Properties predicted by machine learning for known or invented materials.

At the ML-r2SCAN meta-GGA level, Pt$_2$CuGe (P4/mmm) shows a transverse contraction ratio of 0.386.

According to ML-r2SCAN meta-GGA, Th$_2$Sn$_7$AlP$_3$ (I-4m2) has a transverse contraction ratio of 0.300.

At the ML-r2SCAN meta-GGA level, Ag$_2$Au$_9$Ge (P4/mmm) shows a transverse contraction ratio of 0.440.

According to ML-r2SCAN meta-GGA, Mg$_3$Rh$_4$Al (R-3m) has a transverse contraction ratio of 0.273.

According to ML-r2SCAN meta-GGA, Pd$_2$CuAg (P6$_3$/mmc) has a transverse contraction ratio of 0.362.

At the ML-r2SCAN meta-GGA level, Rh$_2$Al$_5$ (P6$_3$/mmc) shows a transverse contraction ratio of 0.252.

At the ML-r2SCAN meta-GGA level, Y$_3$Rh$_2$B$_2$N$_3$ (I4/mmm) shows a transverse contraction ratio of 0.277.

According to ML-r2SCAN meta-GGA, Sr$_2$AuZn$_2$ (C2/m) has a transverse contraction ratio of 0.342.

At the ML-r2SCAN meta-GGA level, Mg$_2$SbAsPdPt (R3m) shows a transverse contraction ratio of 0.341.

According to ML-r2SCAN+rVV10, Hg$_3$TiTe$_2$Cl$_6$ (P2$_1$/c) has a transverse contraction ratio of 0.314.

According to ML-r2SCAN meta-GGA, Sc10Ge3S3 (P-62m) has a transverse contraction ratio of 0.222.

According to ML-r2SCAN+rVV10, B$_2$Sn$_2$S$_3$ (C2/c) has a transverse contraction ratio of 0.263.

According to ML-r2SCAN+U, RbFe(SeO$_3$)$_2$ (R-3) has a transverse contraction ratio of 0.257.

According to ML-r2SCAN meta-GGA, Ge6InAl2 (Immm) has a transverse contraction ratio of 0.273.

At the ML-r2SCAN meta-GGA level, SrIrGa$_4$ (Cmcm) shows a transverse contraction ratio of 0.273.

At the ML-r2SCAN meta-GGA level, Ti$_6$VCo$_4$Re$_4$Si (P6$_3$22) shows a transverse contraction ratio of 0.293.

According to ML-r2SCAN meta-GGA, LaMo$_6$O$_8$ (R-3) has a transverse contraction ratio of 0.319.

According to ML-r2SCAN meta-GGA, Sr$_6$W$_2$N (P2$_1$/c) has a transverse contraction ratio of 0.258.

At the ML-r2SCAN meta-GGA level, Zr2MoPd (P4/mmm) shows a transverse contraction ratio of 0.360.

At the ML-r2SCAN meta-GGA level, SrMn$_4$Al$_{10}$Zn$_2$Pd$_4$ (Cm) shows a transverse contraction ratio of 0.252.

At the ML-r2SCAN+U level, Ba3BiRu2O9 (P-3m1) shows a transverse contraction ratio of 0.292.

At the ML-r2SCAN+rVV10 level, Gd$_7$Ti$_8$O$_{26}$ (P1) shows a transverse contraction ratio of 0.302.

At the ML-r2SCAN meta-GGA level, IrPdAs$_4$ (P2$_1$/c) shows a transverse contraction ratio of 0.282.

At the ML-r2SCAN meta-GGA level, CaSc$_2$In$_3$ (P4/mmm) shows a transverse contraction ratio of 0.305.

According to ML-r2SCAN meta-GGA, Rh$_2$Co$_6$Mo$_3$ (C2/m) has a transverse contraction ratio of 0.306.

According to ML-r2SCAN meta-GGA, La$_6$AuAl$_2$ (P-62m) has a transverse contraction ratio of 0.307.

According to ML-r2SCAN meta-GGA, Fe2PdS4 (Fd-3m) has a transverse contraction ratio of 0.384.

At the ML-r2SCAN meta-GGA level, C3H9AsN6O4 (P-1) shows a transverse contraction ratio of 0.309.

According to ML-r2SCAN+U, LiZrGe2O6 (C2/c) has a transverse contraction ratio of 0.292.

According to ML-r2SCAN+rVV10, Si$_{16}$H$_{14}$CdN$_2$O$_6$ (C2/c) has a transverse contraction ratio of 0.269.

According to ML-r2SCAN meta-GGA, Nd$_5$CSe$_4$ (C2/m) has a transverse contraction ratio of 0.257.

At the ML-r2SCAN meta-GGA level, NbCo$_2$AgPd$_2$ (R-3) shows a transverse contraction ratio of 0.344.